{"compound": "Hf (hafnium)", "space_group": "P63/mmc, #194", "system": "dilute Sn impurity", "method": "ML-r2SCAN", "heat of solution from its element [eV]": -0.83}